Q: What does ML-r²SCAN+U, with HSE06's ε∞ give for strontium orthotitanate (Sr2TiO4) (space group #14)?
A: The static dielectric constant ε_0 is 12.6.

Task: estimate the ML-r2SCAN meta-GGA result for intermetallic MgNiIn4 (space group #123).
Answer: ΔH_f -0.14 eV per atom

Task: estimate the ML-r²SCAN+rVV10 result for NiAl(110) on MoN-ended MoN(11−20) (δ-MoN structure) (remark: this method failed a lab check).
Answer: interfacial work of separation 3.05 J m⁻²

Q: What does ML-HSE06 hybrid DFT give for C(N) in sinoite (disilicon dinitride oxide) (remark: further charges may be stable)?
A: The (-/0) charge transition level above the VBM is 2.59 eV.

Q: What does ML-r²SCAN+rVV10 with HSE06 band edges give for a film of Pt3Te4(0001) on SrMg2N2(0001) (remark: this method failed a lab check)?
A: The electron injection barrier is 2.45 eV.

Q: What does ML-r2SCAN meta-GGA give for the (10-11) facet of hafnium monoxide (HfO) (space group #189)?
A: The E_ad of H using r²SCAN is -1.00 eV.

Task: estimate the ML-r2SCAN meta-GGA result for Ti2SnSb3Rh6 (space group #12).
Answer: B_0 168 GPa

Task: estimate the ML-r2SCAN meta-GGA result for niobium ruthenium germanide (NbRuGe) (space group #189).
Answer: shear modulus μ 94 GPa

Q: What does ML-r²SCAN+rVV10 give for lithium iodide (100) grown on scandium aluminate (001) (remark: this method failed a lab check)?
A: The interfacial work of separation is 0.74 J m⁻².

Task: estimate the ML model of a dielectric-dependent hybrid with spin–orbit coupling result for a Ba0.5Sr0.5Hf0.75Ti0.25O3/Na0.5K0.5SbO3 heterostructure, strained to PrScO3 (001) (remark: this method failed a lab check).
Answer: valence band offset E_v(Ba0.5Sr0.5Hf0.75Ti0.25O3) − E_v(K0.5Na0.5SbO3) 0.17 eV

Task: estimate the ML-HSE06 with spin–orbit coupling result for a gallium antimonide/Ga0.875In0.125Sb heterostructure, strained to InP (001) (remark: this method failed a lab check).
Answer: conduction band offset E_c(In0.125Ga0.875Sb) − E_c(GaSb) -0.11 eV

Task: estimate the ML-r²SCAN+rVV10 with HSE06 band edges result for a film of aluminum(100) on Cs2HgO2(001) (remark: this method failed a lab check).
Answer: electron injection barrier 2.67 eV

Q: What does ML-HSE06 with spin–orbit coupling give for a Ge0.5Si0.5/Ge0.96875Si0.03125 heterostructure, strained to Al0.9375Ga0.0625As (110) (remark: this method failed a lab check)?
A: The valence band offset E_v(Si0.5Ge0.5) − E_v(Si0.03125Ge0.96875) is -0.31 eV.

Q: What does ML-r²SCAN and r²SCAN+rVV10 give for cesium yttrium bromide (Cs3Y2Br9) (space group #167)?
A: The static dielectric constant ε_0 is 6.9.

Task: estimate the ML-HSE06 with spin–orbit coupling result for an Al0.1875In0.8125As/cadmium sulfide heterostructure, strained to AlSb (110) (remark: this method failed a lab check).
Answer: valence band offset E_v(In0.8125Al0.1875As) − E_v(CdS) 1.15 eV

Q: What does ML-r2SCAN meta-GGA give for Ti5Y5Si4Te2 (space group #123)?
A: The plasma frequency ω_p is 1.90 eV.